| Crystal | Space group | Case | Functional | Remark | Result |
|---|---|---|---|---|---|
| SrCa3Pb2Sn2Po6S2 | Fmmm | - | ML-r2SCAN | - | bulk modulus 39 GPa |
| amorphous NbO0.597N1.269 | - | - | ML-r²SCAN+rVV10 | a learned potential made the glass | formation energy -1.7 eV/atom |
| C5H11CoNO7S | #4 | - | ML-r²SCAN+rVV10 | - | hole mass 20 m_e |
| MgCu9Cd2 | #115 | - | ML-r²SCAN, quasi-harmonic to first order | - | mean linear thermal expansion at 300 K by r2SCAN 18 10⁻⁶/K |
| AuGaS2 | #9 | F-on-S substitution (FS), in the growth environment that most promotes this defect | ML-r²SCAN with HSE06 band edges | further charges may be stable | formation energy with Fermi level in mid gap 1.8 eV |
| film of inverse perovskite Ti3AlN(100) on cubic CsBr(110) | - | - | ML-r²SCAN+rVV10 with HSE06 band edges | this method failed a lab check | electron barrier 1.3 eV |
| Rb4Nb2O7 | #12 | (100) face | ML-r2SCAN | - | ionization potential 4.4 eV |
| tetragonal BaHfN2(001)/rhombohedral RbLaO2(0001) heterostructure | - | - | ML-r²SCAN+rVV10 with HSE06 band edges | - | valence offset (film less substrate) 0.1 eV |
| K2Cu3S2I | R-3m | - | ML-HSE06 | - | estimated band gap 2.8 eV |
| NaCl(110) covered by Cu3Au(111) | - | - | ML-r²SCAN+rVV10 with HSE06 band edges | - | electron barrier 2.9 eV |
| FePt5Sc2 | P4/mmm | (111) surface | ML-RPBE | - | adsorption energy of OH by RPBE -0.8 eV |
| monolayer ZrSe2 on MoSi2(110) | - | - | ML-r²SCAN+rVV10 with HSE06 band edges | this method failed a lab check | electron barrier 0.3 eV |
| Os2Ge3 | #116 | - | ML-r2SCAN | - | electronic permittivity by r2SCAN 21 |
| amorphous (MgO)0.942(P2O5)0.058 | - | - | ML-r²SCAN with HSE06's shift | a learned potential made the glass; this method failed a lab check | estimated Tauc gap 4.7 eV |
| amorphous As11Sb50S39 (at.%) | - | - | ML-r²SCAN+rVV10 | a learned potential made the glass | formation energy -0.1 eV/atom |
| Hf3Sn2Al2Si | Cmcm | - | ML-r2SCAN | - | formation energy -0.4 eV/atom |
| Cu2Sb on 3C-SiC(001) | - | - | ML-r2SCAN | - | interface energy 1.6 J/m² |
| Na2HgCl4 | #227 | - | ML-r²SCAN+rVV10 | - | estimated band gap 2.8 eV |
| amorphous Mn62Ta19Si19 (at.%) | - | - | ML-r2SCAN | a learned potential made the glass | formation energy 0.0 eV/atom |
| Ca2ScSb3O10 | P1 | Ca migration by the vacancy mechanism, charge: 2, path: the easiest | ML-r²SCAN on a learned potential's paths | - | migration barrier 2.5 eV |
| UGe6S8 | #148 | - | ML-r2SCAN | - | hole mass 2.0 m_e |
| CuInZrTe4 | P-1 | - | ML-r²SCAN+rVV10 | - | bulk modulus 33 GPa |
| CsUV3O11 | P21/c | - | ML-r²SCAN+rVV10 | - | hole mass 8 m_e |
| Pt3Sn on SiGe(110) | - | - | ML-r2SCAN | - | interface energy -0.9 J/m² |
| CsYAl6GeS13 | #4 | - | ML-r²SCANh | - | estimated band gap 3.7 eV |
| Bi2ZnCoO6 | #146 | (12-32) face, from the bulk band edges | ML-r²SCAN+U | - | ionization potential 5.5 eV |
| CsCu5O3 | #164 | - | ML-r²SCAN+U | - | hole mass 1.6 m_e |
| CdTe/HgxZn1−xS (x = 0.5) heterostructure, strained to Zn0.6875Cd0.3125S (001) | - | - | ML-HSE06+SOC | this method failed a lab check | hole barrier from the first layer into the second 1.5 eV |
| AcCr4O4 | #87 | neutral missing O atom (VO), O-rich chemical potentials | ML-r2SCAN | - | formation energy 5.3 eV |
| Ca3Co2Ge4 | #12 | - | ML-SCAN | - | formation energy -0.5 eV/atom |
| Y3V4TeP6ClO7 | #2 | - | ML-r2SCAN | - | hole mass 2.5 m_e |
| Sc4MgRu5 | #123 | - | ML-r2SCAN | - | plasma frequency 6.3 eV |